Machine-learning estimates for known or invented materials (not calculations).

We ran ML-r2SCAN on CaAg6Sn6 in No. 71 and found that its permittivity at 633 nm (ε1) is -15.3.
We ran ML-r2SCAN on Ac5Si3 in No. 140 and found that its permittivity at 633 nm (ε1) is 1.5.